Estimates for ideal, clean interfaces

{"compound": "R-3m BaSiF6(11-20) on R-3m Ba2NF(0001)", "method": "ML-estimated r2SCAN+rVV10", "work of separation [J/m²]": 0.7}